Estimates, from a fitted model

ML-estimated Debye temperature Θ_D [kelvin]
Y2FeC4 = 469
NaNiH3 = 492
NdTlTe4 = 160
ScTi3Si4 = 641
La2Bi = 181
CsPr0.2La0.8W2O8 = 273